Estimates for ideal, clean interfaces

surrogate r²SCAN+rVV10 gives the Ti(10-11) [P63/mmc]/CaCN2(01-12) [R-3m] interface (remark: this method failed a lab check: work of separation) an ideal work of separation of 1.39 J/m2.
surrogate r²SCAN+rVV10 gives the ZrGe2(021) [Cmcm]/Nb3B2(100) [P4/mbm] interface an ideal work of separation of 3.07 J/m2.
surrogate r²SCAN+rVV10 predicts that the Y(0001)/OsB2(210) interface (remark: this method has passed no lab check, and failed one on pairs that react) has an ideal work of separation of 3.87 J/m2.
surrogate r²SCAN+rVV10 predicts that the Ag3Sn(021) [Pmmn]/Sn(101) [I41/amd] interface has an ideal work of separation of 1.28 J/m2.
surrogate r²SCAN+rVV10 gives the Ge2ON2(100) [Cmc21]/BeAl2O4(101) [Pnma] interface an ideal work of separation of 2.92 J/m2.
surrogate r²SCAN+rVV10 gives the V3B4(001) [Immm]/Mo2GaC(10-12) [P63/mmc] interface an ideal work of separation of 5.07 J/m2.
surrogate r²SCAN+rVV10 predicts that the Co2FeAl(100) [Fm-3m]/MoS2(0001) [P63/mmc] interface (remark: this method failed a lab check: work of separation) has an ideal work of separation of 2 J/m2.
surrogate r²SCAN+rVV10 gives the Cu(100) [Fm-3m]/Ta3AlC2(0001) [P63/mmc] interface an ideal work of separation of 4.2 J/m2.
surrogate r²SCAN+rVV10 predicts that the ZnAs(100) [Pbca]/SiO2(110) [I-42d] interface has an ideal work of separation of 1.26 J/m2.
surrogate r²SCAN+rVV10 predicts that I4/mcm CuAl2(110) on P63/mmc Hf(0001) has an ideal work of separation of 3.53 J/m2.
surrogate r²SCAN+rVV10 predicts that the RbDyO2(10-14) [R-3m]/Nd2O3(0001) [P-3m1] interface has an ideal work of separation of 1.09 J/m2.
surrogate r²SCAN+rVV10 gives the Sr3SiO(010) [Pnma]/Ca4As2O(001) [I4/mmm] interface an ideal work of separation of 0.89 J/m2.
surrogate r²SCAN+rVV10 gives the Ir(100) [Fm-3m]/MnAl(201) [P4/mmm] interface an ideal work of separation of 5.37 J/m2.
surrogate r²SCAN+rVV10 predicts that the Ti(10-10) [P63/mmc]/Ni(110) [Fm-3m] interface has an ideal work of separation of 5.68 J/m2.
surrogate r²SCAN+rVV10 gives the Cu2SnTe3(121) [Imm2]/GeTe(11-20) [R3m] interface (remark: this method failed a lab check: work of separation) an ideal work of separation of 0.52 J/m2.
surrogate r²SCAN+rVV10 gives the Sb2Te3(0001) [R-3m]/K2S(110) [Fm-3m] interface an ideal work of separation of 0.31 J/m2.
surrogate r²SCAN+rVV10 gives P4/mbm Ta3B2(111) on P6/mmm LaZn5(10-10) an ideal work of separation of 3.85 J/m2.
surrogate r²SCAN+rVV10 gives the V2AlC(0001) [P63/mmc]/Cd(0001) [P63/mmc] interface an ideal work of separation of 3.1 J/m2.
surrogate r²SCAN+rVV10 gives Fm-3m HfC(100) on Fm-3m Li2Te(111) (remark: this method failed a lab check: work of separation) an ideal work of separation of 0.54 J/m2.
surrogate r²SCAN+rVV10 predicts that the Mo2B(001) [I4/mcm]/LiTl(100) [Pm-3m] interface has an ideal work of separation of 2.27 J/m2.
surrogate r²SCAN+rVV10 gives C2/c Ba2ZnO3(001) on F-43m GaP(110) an ideal work of separation of 1.36 J/m2.
surrogate r²SCAN+rVV10 predicts that the CuAl2(110) [I4/mcm]/Sb(0001) [R-3m] interface has an ideal work of separation of 0.85 J/m2.
surrogate r²SCAN+rVV10 gives Pm-3m Ti3AlN(110) on C2/m CuAl(001) an ideal work of separation of 3.95 J/m2.
surrogate r²SCAN+rVV10 predicts that the CoCr2O4(100) [Fd-3m]/ZrO2(001) [P42/nmc] interface has an ideal work of separation of 2.48 J/m2.
surrogate r²SCAN+rVV10 gives Im-3m V(111) on P42/mnm MnO2(100) (remark: this method failed a lab check: work of separation) an ideal work of separation of 5.15 J/m2.
surrogate r²SCAN+rVV10 predicts that the BaZnF4(010) [Cmc21]/BN(110) [F-43m] interface has an ideal work of separation of 0.47 J/m2.
surrogate r²SCAN+rVV10 gives the CrO2(100) [P42/mnm]/Mg(10-10) [P63/mmc] interface an ideal work of separation of 2.9 J/m2.
surrogate r²SCAN+rVV10 gives I-42d CuGaSe2(110) on Pnma CaTiO3(001) an ideal work of separation of 0.98 J/m2.
surrogate r²SCAN+rVV10 predicts that the ZrSi2(001) [Cmcm]/ZrO2(11-1) [P21/c] interface (remark: this method failed a lab check: work of separation) has an ideal work of separation of 1.26 J/m2.
surrogate r²SCAN+rVV10 gives the V3Sb(110) [Pm-3n]/Pt3Ge(112) [I4/mcm] interface an ideal work of separation of 5.68 J/m2.
surrogate r²SCAN+rVV10 predicts that the Fe(110) [Im-3m]/MnO2(110) [P42/mnm] interface (remark: this method failed a lab check: work of separation) has an ideal work of separation of 2.33 J/m2.
surrogate r²SCAN+rVV10 predicts that the NiTiO3(0001) [R-3]/SrGeTeO6(0001) [P312] interface has an ideal work of separation of 1.57 J/m2.